Q: What does ML-r2SCAN+rVV10 give for Rh (111) bonded to TiN (001) (rock salt structure) (remark: this method failed a lab check)?
A: The work of separation is 3.1 J m-2.

Task: estimate the ML-r2SCAN+rVV10 result for Pd(111) on TaN(11−20) (ε-TaN structure) (remark: this method failed a lab check).
Answer: work of separation 2.6 J m-2

Task: estimate the ML-r2SCAN+rVV10 result for Ba (110) bonded to VB (111) (CrB structure) (remark: this method failed a lab check).
Answer: work of separation 2.0 J m-2

Q: What does ML-r2SCAN+rVV10 give for TiN (001) bonded to Bi2O3 (−101) (bismite structure) (remark: this method failed a lab check)?
A: The work of separation is 1.0 J m-2.

Task: estimate the ML-r2SCAN+rVV10 result for RuAl (110) bonded to Mg2SiO4 (100) (olivine structure) (remark: this method failed a lab check).
Answer: work of separation 1.0 J m-2

Q: What does ML-r2SCAN+rVV10 give for Ba (110) bonded to NiSi (111) (MnP structure) (remark: this method failed a lab check)?
A: The work of separation is 2.2 J m-2.

Q: What does ML-r2SCAN+rVV10 give for Cd (0001) bonded to SnO2-terminated BaSnO3 (001) (cubic perovskite structure) (remark: this method failed a lab check)?
A: The work of separation is 1.0 J m-2.

Task: estimate the ML-r2SCAN+rVV10 result for Sn (100) bonded to YAlO3 (100) (orthorhombic perovskite structure) (remark: this method failed a lab check).
Answer: work of separation 0.7 J m-2

Task: estimate the ML-r2SCAN+rVV10 result for Cu (111) bonded to MoB2 (01−12) (rhombohedral MoB2 structure) (remark: this method failed a lab check).
Answer: work of separation 3.3 J m-2

Q: What does ML-r2SCAN+rVV10 give for RuAl (110) bonded to Si3N4 (10−10) (α-silicon nitride structure) (remark: this method failed a lab check)?
A: The work of separation is 2.7 J m-2.

Task: estimate the ML-r2SCAN+rVV10 result for Pt(001) on W2C(101) (ζ-Fe2N structure) (remark: this method failed a lab check).
Answer: work of separation 4.7 J m-2

Q: What does ML-r2SCAN+rVV10 give for Sb (0001) bonded to Ta-terminated Ta2AlC (0001) (211 MAX structure) (remark: this method failed a lab check)?
A: The work of separation is 2.1 J m-2.

Q: What does ML-r2SCAN+rVV10 give for NiAl(110) on Nb2O5(111) (B-type pentoxide structure) (remark: this method failed a lab check)?
A: The work of separation is 1.0 J m-2.

Q: What does ML-r2SCAN+rVV10 give for Ru(0001) on TiO2(101) (anatase structure) (remark: this method failed a lab check)?
A: The work of separation is 1.3 J m-2.

Task: estimate the ML-r2SCAN+rVV10 result for Pd (001) bonded to Li2O (111) (antifluorite structure) (remark: this method failed a lab check).
Answer: work of separation 1.0 J m-2

Task: estimate the ML-r2SCAN+rVV10 result for TiAl (101) bonded to Al-terminated Ti2AlC (0001) (211 MAX structure) (remark: this method failed a lab check).
Answer: work of separation 3.0 J m-2

Q: What does ML-r2SCAN+rVV10 give for Co (0001) bonded to RuO2 (100) (rutile structure) (remark: this method failed a lab check)?
A: The work of separation is 2.7 J m-2.

Task: estimate the ML-r2SCAN+rVV10 result for TiAl (101) bonded to MoN (10−10) (δ-MoN structure) (remark: this method failed a lab check).
Answer: work of separation 3.6 J m-2

Q: What does ML-r2SCAN+rVV10 give for Pt3Sn (111) bonded to TiSi2 (010) (C49 structure) (remark: this method failed a lab check)?
A: The work of separation is 3.4 J m-2.

Q: What does ML-r2SCAN+rVV10 give for AgMg (110) bonded to LaAlO3 (10−10) (rhombohedral perovskite structure) (remark: this method failed a lab check)?
A: The work of separation is 1.0 J m-2.

Q: What does ML-r2SCAN+rVV10 give for Pt (111) bonded to Y2SiO5 (−111) (X2 oxyorthosilicate structure) (remark: this method failed a lab check)?
A: The work of separation is 1.2 J m-2.

Q: What does ML-r2SCAN+rVV10 give for TiN(001) on CaO(001) (rock salt structure) (remark: this method failed a lab check)?
A: The work of separation is 0.6 J m-2.

Task: estimate the ML-r2SCAN+rVV10 result for Sb (0001) bonded to MoO2 (010) (tugarinovite structure) (remark: this method failed a lab check).
Answer: work of separation 0.3 J m-2

Q: What does ML-r2SCAN+rVV10 give for CuPd (110) bonded to SiO2 (001) (α-cristobalite structure) (remark: this method failed a lab check)?
A: The work of separation is 1.7 J m-2.

Q: What does ML-r2SCAN+rVV10 give for Ru (0001) bonded to HfSi (210) (FeB structure) (remark: this method failed a lab check)?
A: The work of separation is 4.4 J m-2.

Task: estimate the ML-r2SCAN+rVV10 result for Ca (111) bonded to Sc2O3 (110) (bixbyite structure) (remark: this method failed a lab check).
Answer: work of separation 1.2 J m-2

Q: What does ML-r2SCAN+rVV10 give for In (101) bonded to B-terminated TiB2 (0001) (aluminium diboride structure) (remark: this method failed a lab check)?
A: The work of separation is 2.4 J m-2.

Task: estimate the ML-r2SCAN+rVV10 result for Pb (111) bonded to Ti-terminated Ti3AlC2 (0001) (312 MAX structure) (remark: this method failed a lab check).
Answer: work of separation 2.7 J m-2

Task: estimate the ML-r2SCAN+rVV10 result for Li (110) bonded to YF3 (010) (β-YF3 structure) (remark: this method failed a lab check).
Answer: work of separation 0.5 J m-2

Task: estimate the ML-r2SCAN+rVV10 result for Bi (0001) bonded to Na2O (110) (antifluorite structure) (remark: this method failed a lab check).
Answer: work of separation 0.6 J m-2

Task: estimate the ML-r2SCAN+rVV10 result for Al (111) bonded to N-terminated Ta2N (0001) (ε-Fe2N structure) (remark: this method failed a lab check).
Answer: work of separation 2.2 J m-2

Q: What does ML-r2SCAN+rVV10 give for AgMg(110) on Zr-ended ZrB2(0001) (aluminium diboride structure) (remark: this method failed a lab check)?
A: The work of separation is 2.9 J m-2.